| Crystal | Space group | Method | 13 component of the elastic stiffness tensor in Voigt notation [GPa] |
|---|---|---|---|
| C16H30Ga2N2O2 | P-1 | ML-r2SCAN+rVV10 | 7 |
| WNi5Mg4 | P4/mmm | ML-r²SCAN | 104 |
| Mg2Ni2Hf | Immm | ML-r²SCAN | 65 |
| Pr2SnS5 | Pnma | ML-r²SCAN | 50 |
| Y2Ag3BiS6 | C2/m | ML-r²SCAN | 55 |
| ZnLa10O16 | R3m | ML-r²SCAN | 80 |
| ScAgAl11 | C2/m | ML-r²SCAN | 68 |
| NiU3O10 | P-1 | ML-r2SCAN+U | 77 |
| Ag2CrRuF8 | P-1 | ML-r²SCAN | 39 |
| SrAg2Zn2 | I4/mmm | ML-r²SCAN | 53 |
| Hf2Zr | Cmcm | ML-r²SCAN | 66 |
| Co2Si4W9C3 | Pnma | ML-r²SCAN | 189 |
| Sn6RhPd | I4/mmm | ML-r²SCAN | 55 |
| C12H6MnS2O4 | C2/c | ML-r2SCAN+rVV10 | 14 |
| Sr2ZnAl7 | P-4m2 | ML-r²SCAN | 34 |
| MgZn6Ga8 | R-3 | ML-r²SCAN | 49 |
| InTe2 | Pnma | ML-r2SCAN+rVV10 | 18 |
| In2Ni5Sn18BiRu10 | R3 | ML-r²SCAN | 87 |
| MnRh4CuIn2 | P4/mmm | ML-r²SCAN | 155 |
| CaBa2CBi | P4/mmm | ML-r2SCAN+rVV10 | 19 |
| HGe2 | Fddd | ML-r²SCAN | 17 |
| Pr5Mn4Ge10Ru6 | I4/mmm | ML-r²SCAN | 70 |
| Sr2ZrPt9 | P4/mmm | ML-r²SCAN | 131 |
| hafnium diantimonide | Cmcm | ML-r²SCAN | 65 |